Surrogate-model predictions

wurtzite GaN (P63mc), Ga_i-Na_i complex by ML-estimated HSE06 -> complex binding energy, Ga_i(+1) + Na_i(+1) → Ga_i–Na_i(+2) -0.15 eV
C (Fd-3m), one Co atom in an interstitial position and Ge substituting for C side by side by surrogate HSE06 -> reaction energy gain for Ge_C(0) + Co_i(-1) → Ge_C–Co_i(-1) 0.69 eV
beta-SiC, tin replacing a carbon atom beside a boron atom occupying a carbon site by estimated HSE06 -> binding energy, neutral complex from neutral partners 1.05 eV
β-Si3N4 (P63/m), 1NN complex of a single Sn atom replacing Si with one Al atom in place of a host Si atom by estimated HSE06 -> binding energy (positive if they attract) (Al_Si(-1) + Sn_Si(-2) → Al_Si–Sn_Si(-3)) -0.82 eV
2H-WSe2 (P63/mmc), P_W-N_i complex by ML-predicted HSE06 -> charge-conserving binding energy for P_W(-1) + N_i(0) → P_W–N_i(-1) 0.5 eV
fluorite CaF2, Cd on Ca's site next to Hf on Ca's site by estimated HSE06 -> Fermi-level-dependent binding energy at the conduction band's bottom 0.18 eV
α-Al2O3, interstitial Ni directly beside F at a site normally held by O by ML-estimated HSE06 -> binding energy for F_O(+1) + Ni_i(0) → F_O–Ni_i(+1) 0.39 eV
Hf0.5Zr0.5O2 in hafnia's polar orthorhombic form, with Hf and Zr in alternate (001) planes, complex of Li at an interstitial site and Zn at a site normally held by Zr at nearest-neighbour separation by ML-estimated HSE06 -> complex binding energy, Zn_Zr(-1) + Li_i(+1) → Zn_Zr–Li_i(0) 0.83 eV